Surrogate-model predictions

RuO2(110)/TiB(001) stack; ML-predicted r2SCAN+rVV10; work of separation W_sep: 6.44 J m-2
ScRh3(110)/LaRu2(100) stack; ML-predicted r2SCAN+rVV10; work of separation W_sep: 4.01 J m-2